{"compound": "hexagonal Hf2GaTe", "space_group": "P63/mmc", "method": "ML-r2SCAN meta-GGA", "phonon-limited resistivity at 300 K [μΩ cm]": 37.4}
{"compound": "amorphous Ge70Ca18B12 oxynitride with 60% N", "method": "ML-r2SCAN+rVV10", "remark": "a learned potential made the glass", "density [g/cm³]": 4.18}
{"compound": "monoclinic KNpS2(NS3)3", "space_group": "C2/c", "method": "ML-r2SCAN and HSE06", "electronic permittivity": 4.06}
{"compound": "SiO2 with a Ti3Pt overlayer", "method": "ML-r2SCAN meta-GGA", "remark": "a learned potential made the glass; this method failed a lab check", "effective work function [eV]": 3.82}
{"compound": "orthorhombic Tl2U2S5", "space_group": "Cmce", "method": "ML-r2SCAN+rVV10", "hole mass [m_e]": 4.6}
{"compound": "Ba2Zr3InRuF23", "space_group": "P1", "method": "ML-r2SCAN meta-GGA", "mean electron mass [m_e]": 36}
{"compound": "non-crystalline MgSiAlTaOx (Mg:Si:Al:Ta = 60:15:15:10)", "method": "ML-HSE06 hybrid DFT", "remark": "a learned potential made the glass", "estimated gap with tail states [eV]": 5.10}
{"compound": "rhombohedral SrY2Al2O7", "space_group": "R32", "method": "ML-r2SCAN meta-GGA", "remark": "without LO-TO splitting", "top optical phonon [cm-1]": 874}
{"compound": "interface of GaSb with In0.5Al0.5As0.6875Sb0.3125 (substrate: GaSb(001))", "method": "ML-HSE06+SOC", "remark": "this method failed a lab check", "electron barrier from the first layer into the second [eV]": -0.20}
{"compound": "hexagonal Zr2Ta5Si4", "space_group": "P-6m2", "method": "ML-r2SCAN meta-GGA", "plasma frequency [eV]": 2.71}
{"compound": "Ho2OSe2", "space_group": "C2221", "system": "O migration by the vacancy mechanism, charge: -2, path: the easiest", "method": "ML-r2SCAN+rVV10 on a learned potential's paths", "migration barrier [eV]": 1.22}
{"compound": "rhombohedral CdInPSe", "space_group": "R3m", "system": "arsenic substitutional on selenium (As_Se), in the growth that favours it most", "method": "ML-r2SCAN+rVV10 with HSE06 band edges", "remark": "further charges may be stable", "formation energy with Fermi level in mid gap [eV]": 0.74}
{"compound": "hexagonal BaCuSi", "space_group": "P63/mmc", "system": "(10-13) slab", "method": "ML-r2SCAN meta-GGA", "surface energy [J/m2]": 0.70}
{"compound": "triclinic Ge19H20INO3", "space_group": "P1", "method": "ML-r2SCAN+rVV10", "energy of formation [eV/atom]": -0.14}
{"compound": "Pnma P2O5(100) on Pnma Nd2S3(101), fit 2", "method": "ML-r2SCAN+rVV10 with HSE06 band edges", "remark": "4f levels left out", "valence offset (film less substrate) [eV]": -5.99}
{"compound": "monoclinic BaBeZn4SnSe8", "space_group": "Cc", "system": "(13-1) slab", "method": "ML-r2SCAN+rVV10", "ionization energy [eV]": 5.59}
{"compound": "rhombohedral InBAs2", "space_group": "R3m", "system": "silicon substitutional on boron (Si_B)", "method": "ML-HSE06 hybrid DFT", "remark": "further charges may be stable", "transition level above valence band (0/-1) [eV]": 0.66}
{"compound": "amorphous Sb47As14Si39", "method": "ML-r2SCAN+rVV10", "remark": "a learned potential made the glass", "density [g/cm³]": 4.86}
{"compound": "rhombohedral K8Ba6Lu6SnTe7O42", "space_group": "R-3", "method": "ML-r2SCAN, quasi-harmonic to first order", "mean linear thermal expansion at 300 K by r2SCAN [10⁻⁶/K]": 8.6}
{"compound": "orthorhombic RuC2O2F2", "space_group": "Cmce", "system": "(010) slab, from the bulk band edges", "method": "ML-HSE06 hybrid DFT", "ionization energy [eV]": 7.44}
{"compound": "orthorhombic NaAgMgF4", "space_group": "Imma", "method": "ML-r2SCAN meta-GGA", "energy of formation [eV/atom]": -2.79}
{"compound": "La12MgSi6C4", "space_group": "R3m", "method": "ML-HSE06 hybrid DFT", "estimated band gap [eV]": 0.00}
{"compound": "ZrCdGaSi2SbS7", "space_group": "P-1", "system": "(100) surface", "method": "ML-r2SCAN+rVV10", "surface energy [J/m2]": 0.21}
{"compound": "interface of β-AlIn0.25Ga0.75O3 with β-Ga2O3 (substrate: β-Al1.5In0.5O3(−201))", "method": "an ML model of a dielectric-dependent hybrid+SOC", "remark": "this method failed a lab check", "electron barrier from the first layer into the second [eV]": -0.65}